A machine-learned model estimated all of the following values to approximate the stated functional; they are not calculations or measurements. Some random noise has been added.

If ML-HSE is used for a vacancy of N next to interstitial Fe in beta-Si3N4 (P63/m), the resulting binding energy E_b (neutral pair from neutral constituents, positive if bound) is about 3.9 eV.
Using ML-HSE, we find that the E_bind (energy released on pairing) for neutral pair from neutral constituents for the (O_S + Si_S) complex in cubic ZnS is -0.03 eV.
Turning to Sb on Zn's site next to interstitial F in zinc-blende ZnS (F-43m), the ML-HSE binding energy (positive if they attract) (between neutral defects) amounts to about 3.81 eV.
In the case of the Bi_{Se}–Ni_{i} pair in 2H-WSe2 (P6_3/mmc, No. 194), the E_bind (neutral defects, positive = bound) from ML-HSE is 1.00 eV.
ML-HSE puts the binding energy (neutral pair from neutral constituents, energy released on pairing) for Ca on B's site next to F on N's site in BN (F-43m) at 6.2 eV.
In the case of Sc on Zn's site next to interstitial Nb in wurtzite ZnO (P63mc), the pair binding energy (positive means attraction) for neutral defects from ML-HSE is 0.0 eV.
